- Ag4P2S7 (C2/c, no. 15), nitrogen at the sulfur position (N_S): ML-r2SCAN with HSE06 band edges (remark: further charges may be stable) (0/−1) CTL above the VBM 0.39 eV
- In3AgO6 (P-1), Ag on In's site: ML-DFT-HSE06 (remark: further charges may be stable) (0/−1) CTL above the VBM 1.27 eV
- C13H17BrO3 (P2_1, no. 4), carbon vacancy (V_C): ML-DFT-HSE06 (remark: further charges may be stable) (0/−1) CTL above the VBM 4.28 eV
- KAgHfSeS2 (P2_1/m, no. 11), nitrogen at the sulfur position (N_S): ML-DFT-HSE06 (remark: further charges may be stable) (0/−1) CTL above the VBM 0.05 eV
- LaOF (P4/nmm, no. 129), calcium at the lanthanum position (Ca_La): ML-DFT-HSE06 (remark: further charges may be stable) (0/−1) CTL above the VBM 0.72 eV
- AlP (F-43m, no. 216), scandium at the aluminum position (Sc_Al): ML-r2SCAN with HSE06 band edges (remark: further charges may be stable) (0/−1) CTL above the VBM 2.62 eV
- Ti2SiO6 (I-4, no. 82), tellurium at the silicon position (Te_Si): ML-DD-RSH-CAM (remark: further charges may be stable) (0/−1) CTL above the VBM 6.09 eV
- Lu2WO6 (P2_12_12_1, no. 19), niobium at the tungsten position (Nb_W): ML-DD-RSH-CAM (remark: further charges may be stable) (0/−1) CTL above the VBM 2.16 eV
- In2Ge2Te5 (P1, no. 1), antimony at the tellurium position (Sb_Te): ML-DFT-HSE06 (remark: further charges may be stable) (0/−1) CTL above the VBM 0.08 eV
- WSeS (P-6m2, no. 187), tantalum at the tungsten position (Ta_W): ML-r2SCAN+rVV10 with HSE06 band edges (remark: further charges may be stable) (0/−1) CTL above the VBM 0.08 eV
- PrNdF6 (C2), interstitial Pr: ML-r2SCAN with HSE06 band edges (remark: further charges may be stable; 4f levels left out) (0/−1) CTL above the VBM 8.45 eV
- TcGa2Sn (P-42_1m, no. 113), tin on the technetium site (Sn_Tc): ML-r2SCAN+rVV10 with HSE06 band edges (remark: further charges may be stable) (0/−1) CTL above the VBM 0.45 eV
- RhGaSnSe4 (I-4, no. 82), gallium on the tin site (Ga_Sn): ML-r2SCAN+rVV10 with HSE06 band edges (remark: further charges may be stable) (0/−1) CTL above the VBM 0.21 eV
- Cs3IO5 (Cmcm, no. 63), barium at the cesium position (Ba_Cs): ML-r2SCAN with HSE06 band edges (remark: further charges may be stable) (0/−1) CTL above the VBM 3.16 eV
- HfSnS3 (Pnma, no. 62), nitrogen at the sulfur position (N_S): ML-r2SCAN+rVV10 with HSE06 band edges (remark: further charges may be stable) (0/−1) CTL above the VBM 0.05 eV
- AlSb3O9 (P2_1/m, no. 11), tin at the antimony position (Sn_Sb): ML-DFT-HSE06 (remark: further charges may be stable) (0/−1) CTL above the VBM 0.73 eV